- Sn2Ge [Ibam], (031) surface plane: ML-r²SCAN work function 4.4 eV
- EuCu2O6 [P-31m]: ML-r²SCAN+rVV10 compression modulus 145 GPa
- Ti5NiSn2 [Pm], (101) surface plane: ML-r²SCAN work function 4.0 eV
- Na3CaFeO4 [P-1]: ML-r²SCAN shear modulus G 37 GPa
- amorphous Ge93Al7 oxide: ML-r²SCAN with HSE06's shift (remark: a learned potential made the glass; this method failed a lab check) estimated Tauc-plot optical bandgap 4.8 eV
- PdP3O9 [C2/c]: ML-r²SCAN hole effective mass 8 mₑ
- non-crystalline (TiO2)0.61(SiO2)0.39: ML-r²SCAN (remark: a learned potential made the glass) formation energy E_f -2.9 eV atom⁻¹
- ScRu on AlP(001): ML-r²SCAN specific interface energy γi -0.2 J/m^2
- Sr4Mn4At2O9 [P-1]: ML-r²SCAN+U (remark: without LO-TO splitting) highest optical phonon frequency at Γ 668 cm^-1
- Ba3In2O6(001) covered by ZrIr3(100): ML-r²SCAN+rVV10 with HSE06 band edges (remark: this method failed a lab check) Schottky barrier Φn -0.4 eV
- In0.875Al0.125P0.9375Sb0.0625/In0.8125Al0.1875P on InP(110): ML-HSE06+SOC (remark: this method failed a lab check) valence band offset of In0.875Al0.125P0.9375Sb0.0625 with respect to In0.8125Al0.1875P 0.2 eV
- Mg3WO6 [P63/m], manganese replacing tungsten (MnW): ML-DD-RSH-CAM (remark: further charges may be stable) (-1/0) acceptor level above the valence band 1.9 eV
- CeMo6S8 [R-3]: ML-r²SCAN estimated band-gap energy 0.0 eV
- ordered Mg0.5Cd0.5S [P-4m2], aluminum replacing magnesium (AlMg): ML-r²SCAN+rVV10 with HSE06 band edges (remark: further charges may be stable) (0/+1) donor level above the valence band 3.1 eV
- non-crystalline (P2O5)0.69(SiO2)0.23(Na2O)0.08: ML-r²SCAN (remark: a learned potential made the glass) zero-frequency dielectric constant 5.0
- PbZrO3/KTaO3 heterojunction on LaSc0.5In0.5O3(001): an ML model of a dielectric-dependent hybrid+SOC (remark: this method failed a lab check) conduction band offset of KTaO3 with respect to PbZrO3 -0.6 eV
- Mg6OTi2 [P-62m]: ML-r²SCAN compression modulus 60 GPa
- SrHfO3/NaNbO3 heterojunction on NdGaO3(001): an ML model of a dielectric-dependent hybrid+SOC (remark: this method failed a lab check) valence band offset of SrHfO3 with respect to NaNbO3 -0.2 eV
- scandium orthotantalate [Pnc2], vanadium replacing scandium: ML-r²SCAN with HSE06 band edges (remark: further charges may be stable) (-1/0) acceptor level above the valence band 4.3 eV
- ordered NiSn0.75Ge0.25TeO6 [Imm2]: ML-r²SCAN+U+rVV10 compression modulus 179 GPa
- IrTe2 in contact with β-Ga2O3(001): ML-r²SCAN specific interface energy γi 1.5 J/m^2
- VSb2 in contact with 3C-SiC(110): ML-r²SCAN specific interface energy γi 2.2 J/m^2
- amorphous Zn31In26Sn24As19 oxide: ML-r²SCAN (remark: a learned potential made the glass) zero-frequency dielectric constant 14
- YScSe3 [C2/m], manganese replacing scandium (MnSc): ML-HSE (remark: further charges may be stable) (0/+1) donor level above the valence band 0.0 eV
- Bi(0001) on a CuAlO2(01−12) substrate: ML-r²SCAN+rVV10 (remark: this method failed a lab check) interfacial work of separation 0.5 J/m^2
- LiTaZn6 [P4/mmm], (110) surface plane: ML-r²SCAN work function 3.9 eV
- Au(001) on a LiF(110) substrate: ML-r²SCAN+rVV10 with HSE06 band edges Schottky barrier Φn 6.5 eV
- non-crystalline (HfO2)0.581(Ga2O3)0.163(WO3)0.256: ML-r²SCAN with HSE06's shift (remark: a learned potential made the glass; this method failed a lab check) estimated Tauc-plot optical bandgap 4.2 eV
- CdBeSe2 [I-42d], (110) surface plane, from the bulk band edges: ML-r²SCAN+rVV10 ionisation energy 6.0 eV
- non-crystalline (Y2O3)0.527(TeO2)0.279(TiO2)0.171(Nb2O5)0.023: ML-r²SCAN+rVV10 (remark: a learned potential made the glass) ΔEf -3.3 eV atom⁻¹
- RbBiTeS [R3m]: ML-r²SCAN+rVV10 electron effective mass 0.24 mₑ
- Sr2Al8MoSeS15 [P-1], (10-1) surface plane: ML-r²SCAN+D4 ionisation energy 5.3 eV